These calculated values have been blurred a little, so none is exact.

For Rh-doped Pd at 900 K, we find the approximate DFT-r2SCAN grain-boundary segregation free energy ΔG_seg to be about -0.2 eV.
The predicted grain-boundary segregation free energy ΔG_seg for Mo in Al at 750 K, using approximate DFT-r2SCAN, is about -0.28 eV.
Question: For Sn-doped Al at 600 K, what is the grain-boundary segregation free energy ΔG_seg in approximate DFT-r2SCAN? Answer: -0.7 eV.
Method: approximate DFT-r2SCAN; property: grain-boundary segregation free energy ΔG_seg; structure: Al-doped Ir at 550 K; value: about -0.31 eV.
Q: What is the approximate DFT-r2SCAN grain-boundary segregation free energy ΔG_seg for nickel in hexagonal close-packed cobalt at 700 K? A: 0.1 eV.
The grain-boundary segregation free energy ΔG_seg that approximate DFT-r2SCAN assigns to Y-doped Ni at 550 K is about -1.52 eV.
Within approximate DFT-r2SCAN, the grain-boundary segregation free energy ΔG_seg for O-doped Pd at 750 K comes to about -0.48 eV.
Entry for Tc-doped Au at 500 K: approximate DFT-r2SCAN grain-boundary segregation free energy ΔG_seg = -0.06 eV.
Next is Ga-doped Au at 650 K, where approximate DFT-r2SCAN puts the grain-boundary segregation free energy ΔG_seg at -0.41 eV.
What does approximate DFT-r2SCAN give for the grain-boundary segregation free energy ΔG_seg of Pb-doped Au at 650 K? -0.5 eV.
At the approximate DFT-r2SCAN level, the grain-boundary segregation free energy ΔG_seg for Cd in Ta at 550 K is -0.38 eV.
Within approximate DFT-r2SCAN, the grain-boundary segregation free energy ΔG_seg for Co-doped Ru at 700 K comes to about -0.5 eV.
Evaluating the grain-boundary segregation free energy ΔG_seg for Mg-doped Pd at 650 K with approximate DFT-r2SCAN gives -0.13 eV.
Method: approximate DFT-r2SCAN; property: grain-boundary segregation free energy ΔG_seg; structure: K-doped Pt at 800 K; value: about -0.86 eV.
Question: For K-doped Ti at 500 K, what is the grain-boundary segregation free energy ΔG_seg in approximate DFT-r2SCAN? Answer: -0.4 eV.
For Sn in hcp Co at 700 K, approximate DFT-r2SCAN gives the grain-boundary segregation free energy ΔG_seg as about -0.43 eV.
